Si$_{36.08}$Al$_{1.13}$Ti$_{0.38}$O$_{38.08}$N$_{24.34}$ glass by an ML model of a learned potential -> density 2.6 g/cm³
melt-quenched amorphous As17Ge10Si14Se59 by an ML model of a learned potential -> density 3.7 g/cm³